ML-DFT (r2SCAN) predicts that Mg4Si2P6N14O (#14) (300 K) has a lattice contribution to thermal conductivity in the isotopically pure limit of 24.7 W/mK.

ML-HSE06+SOC predicts that a ZnCdSe (Zn fraction 0.9375)/GeSn (Sn fraction 0.0625) heterostructure grown on In0.25Al0.75As(001) (remark: this method failed a lab check) has a VBM of Zn0.9375Cd0.0625Se relative to Ge0.9375Sn0.0625 of -1.49 eV.

ML-DFT (r2SCAN) predicts that InP3O9 (P21/c) has an effective mass of electrons of 0.58 m_0.

ML-DFT (r2SCAN) gives Y3Pt2In (#227) an enthalpy of formation of -1.06 eV atom⁻¹.

ML-DFT (r2SCAN) gives Ba2CaLaMg10Zn2 (#21) a plasma energy of 2.86 eV.

ML-r²SCAN+rVV10 gives Ge4Se2SO (Pm) an enthalpy of formation of -0.44 eV atom⁻¹.

ML-r²SCAN with HSE06 band edges gives Ca-site Th in K2Ca6Si4O15 (#13) (under the most favorable growth conditions for the defect) (remark: further charges may be stable) a defect formation enthalpy with the Fermi energy at midgap of -0.32 eV.

ML-r²SCAN+rVV10 gives Ta2PtS6 in bilayer form (remark: this method failed a lab check) an interfacial work of separation of 0.342 J/m^2.

ML-DFT (r2SCAN) predicts that Li6YMg2Ta5Ti (#42) has a predicted bandgap of 0.00 eV.

ML-r²SCAN with HSE06 band edges predicts that interstitial H in (Cl3)(AsF6) (P21/c) (remark: further charges may be stable) has a transition level ε(+/0) measured from the VBM of 2.35 eV.

ML-r²SCAN+rVV10 with HSE06 band edges gives a VP (10-10) contact to Co3O4 (100) (remark: this method failed a lab check) an electron Schottky barrier of 1.27 eV.

ML-DFT (r2SCAN) predicts that K2Sr2Ni4Ge5SbO20 (#143) has an electronic part of the relative permittivity (εel) of 3.86.